# Estimates from a network trained on simulations for materials that may not exist

With ML-r2SCAN + spin-orbit coupling, we obtain for C16H36Ag2S4O5 [C2] a conduction spin splitting of 0.1 meV.